Machine-learning estimates, not calculations

We ran ML-HSE06 on substitutional Hf on the Ga site as a nearest neighbour of an extra N atom between lattice sites in wurtzite GaN (P63mc) and found that its binding energy (positive if they attract) (Hf_Ga(+1) + N_i(0) → Hf_Ga–N_i(+1)) is 0.57 eV.

We ran ML-estimated HSE06 on Nb on Zr's site next to Sn on Si's site in zircon, ZrSiO4 and found that its association energy for Nb_Zr(-1) + Sn_Si(-2) → Nb_Zr–Sn_Si(-3) is 0.01 eV.

We ran ML-estimated HSE06 on one Cr atom in an interstitial position adjacent to substitutional Ta on the Hf site in polar orthorhombic HfO2 and found that its association energy for Ta_Hf(+1) + Cr_i(+3) → Ta_Hf–Cr_i(+4) is -0.32 eV.

We ran ML-estimated HSE06 on the As_O-Ti_Ga complex in InGaZnO4 (P2/m) (an ordered alloy) and found that its stabilization energy of the pair in As_O(+3) + Ti_Ga(+1) → As_O–Ti_Ga(+4) is -0.96 eV.

We ran surrogate HSE06 on Re at a Zn site paired with Sc replacing a Zn atom in zinc-blende ZnSe and found that its neutral binding energy is 0.59 eV.

We ran ML-HSE06 on Ag on Ge's site next to interstitial O in zinc-blende SiGe (an ordered alloy) and found that its binding energy (positive if they attract) (between neutral defects) is 0.53 eV.

When one Cu atom in an interstitial position as a nearest neighbour of the S_Sb substitutional defect in zinc-blende GaSb is calculated with ML-estimated HSE06, the equilibrium binding energy at the valence band's top is -0.1 eV.

When beryllium replacing a zirconium atom next to a Be_Zr substitution in monoclinic ZrO2 is calculated with ML-HSE06, the binding energy (positive if they attract) (Be_Zr(0) + Be_Zr(0) → Be_Zr–Be_Zr(0)) is 1.89 eV.

When Cl on N's site next to a vacancy of N in cubic BN is calculated with ML-estimated HSE06, the complex binding energy, Cl_N(+2) + v_N(+1) → Cl_N–v_N(+3) is -1.13 eV.

We ran ML-HSE06 on one Fe atom in place of a host Al atom and one S atom in place of a host N atom on neighbouring sites in wurtzite AlN and found that its energy lowering upon pairing, Fe_Al(0) + S_N(+1) → Fe_Al–S_N(+1) is 0.25 eV.

We ran surrogate HSE06 on the Al monovacancy directly beside a single O interstitial in θ-Al2O3 and found that its energy lowering upon pairing, v_Al(0) + O_i(+1) → v_Al–O_i(+1) is 2.77 eV.

When an interstitial N atom immediately neighbouring interstitial C in C (Fd-3m) is calculated with ML-estimated HSE06, the complex binding energy for total charge -1 is 4.53 eV.

We ran ML-estimated HSE06 on a W atom occupying a Hf site beside an Ag_Zr substitution in HfZrO4 (Pc) (an ordered alloy) and found that its fixed-charge binding energy (q = 0) is 1.01 eV.

We ran estimated HSE06 on the nearest-neighbour pair of an interstitial Ni atom and the P_O substitutional defect in β-Ga2O3 and found that its binding energy (positive if they attract) (Fermi level at the host's own trapped hole's level) is -2.33 eV.

When Cl in place of one Si atom next to Se at a Si site in diamond cubic Si (Fd-3m) is calculated with surrogate HSE06, the binding energy (positive if they attract) (between neutral defects) is 2.4 eV.

When Ba on Cu's site next to interstitial Be in cuprite Cu2O is calculated with surrogate HSE06, the energy gain upon Ba_Cu(+1) + Be_i(+1) → Ba_Cu–Be_i(+2) is -0.57 eV.

We ran ML-predicted HSE06 on a single Ni interstitial directly beside Fe on the Ga sublattice in zinc-blende GaAs and found that its binding energy with pair and constituents neutral is 0.41 eV.

We ran ML-HSE06 on the nearest-neighbour configuration of one Be atom in an interstitial position and the Mg_W substitutional defect in bulk 2H-WSe2 and found that its binding energy of the pair in charge state -1 is 2.3 eV.

When As on Si's site next to Zn on Si's site in β-Si3N4 is calculated with ML-predicted HSE06, the binding energy (positive if they attract) (As_Si(+1) + Zn_Si(0) → As_Si–Zn_Si(+1)) is 0.34 eV.

When the nearest-neighbour configuration of the Nb_Y substitutional defect and Hf substituting for Y in bixbyite Y2O3 is calculated with surrogate HSE06, the binding energy (positive if they attract) (between neutral defects) is 0.24 eV.

When a Ga atom occupying an Al site next to an As vacancy in zinc-blende AlAs is calculated with ML-estimated HSE06, the energy lowering upon pairing, Ga_Al(0) + v_As(0) → Ga_Al–v_As(0) is 0.55 eV.

We ran estimated HSE06 on substitutional phosphorus on the oxygen sublattice beside fluorine on the oxygen site in alpha-SnO and found that its charge-neutral pair binding energy is 0.97 eV.

We ran ML-HSE06 on the Nb_Zn-Si_Zn pair in zinc-blende ZnS and found that its binding energy with pair and constituents neutral is 0.47 eV.

When the Ti_Si substitutional defect paired with a single Sn atom replacing C at nearest-neighbour distance in 4H-SiC is calculated with ML-HSE06, the binding energy (positive if they attract) (between neutral defects) is 0.57 eV.